Approximate values from a learned model for known or invented materials (not simulated directly).

ML-r2SCAN on a learned potential's paths run on Al15ZrTb4 [R-3m], Al vacancy (V(Al)) diffusion, path: the easiest finished: migration barrier = 0.6 eV
ML-HSE06 on a learned potential's paths run on AuBiO3 [Pbcm], Bi vacancy (V(Bi)) diffusion, ion charge: 3, path: the easiest finished: migration barrier = 2.2 eV
ML-HSE06 on a learned potential's paths run on CaO [Fm-3m], O vacancy (V(O)) diffusion, ion charge: -2, path: the easiest finished: migration barrier = 2.0 eV
ML-r2SCAN on a learned potential's paths run on Ga2Ir5NiMg2 [P4/mbm], Ga vacancy (V(Ga)) diffusion, path: the easiest finished: migration barrier = 1.6 eV
ML-r2SCAN on a learned potential's paths run on C9H13N3O5 [P2_1], N vacancy (V(N)) diffusion, ion charge: 2, path: the easiest finished: migration barrier = 1.2 eV
ML-r2SCAN+rVV10 on a learned potential's paths run on Cd8S7Se [F-43m], Cd vacancy (V(Cd)) diffusion, ion charge: 2, path: the easiest finished: migration barrier = 0.9 eV
ML-r2SCAN on a learned potential's paths run on RuFeNbC2 [P-1], migration of the C interstitial, path: the easiest finished: migration barrier = 1.4 eV
ML-r2SCAN on a learned potential's paths run on Sc6AsS4 [Cmcm], migration of the S interstitial, path: the easiest finished: migration barrier = 1.4 eV
ML-r2SCAN on a learned potential's paths run on Ti3HfPb4O12 [I4mm], Pb vacancy (V(Pb)) diffusion, ion charge: 2, path: the easiest finished: migration barrier = 2.9 eV
ML-r2SCAN on a learned potential's paths run on NiAg2Ba2O2Te2 [I4/mmm], Ag vacancy (V(Ag)) diffusion, ion charge: 1, path: the easiest finished: migration barrier = 0.1 eV
ML-HSE06 on a learned potential's paths run on AgTbBaSe3 [Cmcm], migration of the Ag interstitial, ion charge: 1, path: the easiest finished: migration barrier = 0.6 eV
ML-r2SCAN on a learned potential's paths run on ScLaO3 [Ibca], O vacancy (V(O)) diffusion, ion charge: -2, path: the easiest finished: migration barrier = 0.6 eV
ML-r2SCAN on a learned potential's paths run on Ta2Pt [Pnnm], migration of the Ta interstitial, path: the easiest finished: migration barrier = 0.4 eV
ML-HSE06 on a learned potential's paths run on Li4K2SbAs [Pmm2], migration of the Li interstitial, ion charge: 2, path: the easiest finished: migration barrier = 0.3 eV
ML-r2SCAN+U on a learned potential's paths run on Nb2Ni3Pb3Li4O16 [Cm], Nb vacancy (V(Nb)) diffusion, ion charge: 2, path: the easiest finished: migration barrier = 2.3 eV
ML-r2SCAN on a learned potential's paths run on Hf5C2 [Cm], Hf vacancy (V(Hf)) diffusion, path: the easiest finished: migration barrier = 2.1 eV
ML-r2SCAN on a learned potential's paths run on CaCoTeO6 [Cc], O migration by the vacancy mechanism, charge: -2, path: the easiest finished: migration barrier = 1.1 eV
ML-r2SCAN on a learned potential's paths run on Ta2Mg3O8 [C2/c], migration of the Mg interstitial, ion charge: 2, path: the easiest finished: migration barrier = 1.0 eV
ML-HSE06 on a learned potential's paths run on CdAg2SiSe2Te2 [C2], Ag vacancy (V(Ag)) diffusion, ion charge: 1, path: the easiest finished: migration barrier = 0.4 eV
ML-HSE06 on a learned potential's paths run on Bi2O3 [R-3m], O migration by the vacancy mechanism, charge: -2, path: the easiest finished: migration barrier = 0.6 eV
ML-HSE06 on a learned potential's paths run on Al3InO6 [Pna2_1], migration of the Al interstitial, ion charge: 2, path: the easiest finished: migration barrier = 1.7 eV
ML-r2SCAN on a learned potential's paths run on GaY3O6 [Cmc2_1], O vacancy (V(O)) diffusion, ion charge: -2, path: the easiest finished: migration barrier = 0.8 eV
ML-r2SCAN on a learned potential's paths run on Bi10Si8O3 [P6/mmm], O vacancy (V(O)) diffusion, path: the easiest finished: migration barrier = 1.7 eV
ML-r2SCAN on a learned potential's paths run on GaScZnO4 [R3m], O vacancy (V(O)) diffusion, ion charge: -2, path: the easiest finished: migration barrier = 1.0 eV